Surrogate-model predictions

| Crystal | Symmetry | System | Method | Remark | Result |
|---|---|---|---|---|---|
| β-Si3N4 | P63/m | Fe on Si's site next to Ta on Si's site | ML-estimated DFT-HSE06 | shallow levels aren't counted | (2−/3−) CTL above the VBM 5.61 eV |
| alpha-alumina | R-3c | nearest-neighbor C_O–Cuᵢ pair | estimated DFT-HSE06 | shallow levels aren't counted | (3+/+) CTL above the VBM 2.27 eV |